## potassium jarosite (KFe3(SO4)2(OH)6)
ML-r2SCAN+U results
vibrational free energy at 600 K: 48 meV atom⁻¹